Neural-network predictions for materials that may not exist (not simulated directly)

Fe5Co9WSi5 in Pmn21, (010) surface | an ML model of the study of adsorption in HSE06+D4 (starting from r²SCAN's structures) | adsorption energy ΔE_H calculated with HSE06+D4: -0.92 eV
AgLaMgTe3 in P21/m, silver monovacancy (VAg) | ML-DD-RSH-CAM (remark: further charges may be stable) | (-/0) level relative to the valence band maximum: 0.00 eV
CoAl(110) on B2O3(01−11) (trigonal boria structure) | ML-r²SCAN+rVV10 (remark: this method failed a lab check) | interface separation energy: 0.34 J/m^2
CdU3Sr6K9Te18S in C2/c | ML-r²SCAN+rVV10 | effective mass of holes: 5.7 mₑ
KCr6CoTeO14 in C2/m | ML-HSE06 | estimated band gap: 2.11 eV
Li(CO)(HSeO4) in P21/c | ML-r²SCAN+rVV10 | E_f: -1.29 eV per atom
Pb0.5Ba0.5HfO3/Ca0.5Ba0.5SnO3 heterojunction, strained to PbSnO3 (001) | an ML model of a dielectric-dependent hybrid with spin–orbit coupling (remark: this method failed a lab check) | conduction band step from Ba0.5Pb0.5HfO3 to Ba0.5Ca0.5SnO3: -1.46 eV
RbBr(100)/MgSiAs2(001) stack, lattice match 2 | ML-r²SCAN+rVV10 (remark: this method failed a lab check) | work of separation per unit area: 0.24 J/m^2